Machine-learning estimates, not calculations

crystal, theory, remark, result
pyrite-type PdSb2(110) on an orthorhombic Nb3B4(001) substrate, ML-r²SCAN+rVV10, -, interface separation energy 3.14 J/m^2
orthorhombic YGe3(010) on a tetragonal Zr3Ge(100) substrate, ML-r²SCAN+rVV10, -, interface separation energy 3.6 J/m^2
cubic CuCl(110) on an orthorhombic MgSiN2(010) substrate, ML-r²SCAN+rVV10, -, interface separation energy 1.07 J/m^2
L12 ThRh3(110) on a cubic ZrMo2(100) substrate, ML-r²SCAN+rVV10, -, interface separation energy 5.23 J/m^2
hexagonal NiSb(10-11) on a monoclinic Ni3Sn4(001) substrate, ML-r²SCAN+rVV10, -, interface separation energy 2.92 J/m^2
Fm-3m SrF2(110) on I4/mcm TlInSe2(211), ML-r²SCAN+rVV10, -, interface separation energy 0.41 J/m^2
hexagonal Nb2AlC(0001) on a rhombohedral PdCoO2(01-15) substrate, ML-r²SCAN+rVV10, -, interface separation energy 4.36 J/m^2
tetragonal TiAl(101) on a tetragonal HfO2(100) substrate, ML-r²SCAN+rVV10, this method failed a lab check: work of separation, interface separation energy 1.76 J/m^2
Im-3m W(111) on R-3m RbTmO2(0001), ML-r²SCAN+rVV10, this method failed a lab check: work of separation, interface separation energy 0.42 J/m^2
monoclinic TaSb2(20-1) on a cubic PbSe(110) substrate, ML-r²SCAN+rVV10, this method failed a lab check: work of separation, interface separation energy 0.65 J/m^2
CuAu(101)/W5Si3-type W5Si3(101) interface, ML-r²SCAN+rVV10, "this method has passed no lab check, and failed one on pairs that react", work of interfacial separation per unit area 3.16 J/m^2
fcc Rh(111) on an orthorhombic LaRh(001) substrate, ML-r²SCAN+rVV10, -, interface separation energy 3.43 J/m^2
Pnma MoGe2(100) on P63/mmc Ho(0001), ML-r²SCAN+rVV10, -, interface separation energy 3.37 J/m^2
Fm-3m SnTe(100) on P63mc CdS(11-20), ML-r²SCAN+rVV10, -, interface separation energy 0.37 J/m^2
rhombohedral Tl2O(0001) on a hexagonal LaSeF(10-10) substrate, ML-r²SCAN+rVV10, -, interface separation energy 0.28 J/m^2
trigonal TiSe2(0001) on a hexagonal LaBr3(10-10) substrate, ML-r²SCAN+rVV10, this method failed a lab check: work of separation, interface separation energy 0.2 J/m^2
Cr(110)/C(110) (diamond type) interface, ML-r²SCAN+rVV10, this method failed its lab check, work of interfacial separation per unit area 5.85 J/m^2
R3m Ga3PO7(11-20) on C2/c GdNbO4(110), ML-r²SCAN+rVV10, -, interface separation energy 1.89 J/m^2
cubic PmPo(100) on a hexagonal BaAg5(10-10) substrate, ML-r²SCAN+rVV10, -, interface separation energy 1.23 J/m^2
Rh(001) on LiTaO3(11−20) (lithium niobate structure), ML-r²SCAN+rVV10, this method failed a lab check: a work of adhesion's change between two substrates, work of interfacial separation per unit area 1.66 J/m^2
Pm-3m TaIr3(100) on F-43m CdTe(110), ML-r²SCAN+rVV10, this method failed a lab check: work of separation, interface separation energy 2.4 J/m^2
cubic Mo3Ga(111) on a tetragonal FePd(101) substrate, ML-r²SCAN+rVV10, -, interface separation energy 3.81 J/m^2
Fm-3m Co2MnSi(111) on R-3 BiI3(0001), ML-r²SCAN+rVV10, this method failed a lab check: work of separation, interface separation energy 1.07 J/m^2
Ir(001)/aluminium diboride-type ScB2(10−11) interface, ML-r²SCAN+rVV10, "this method has passed no lab check, and failed one on pairs that react", work of interfacial separation per unit area 4.74 J/m^2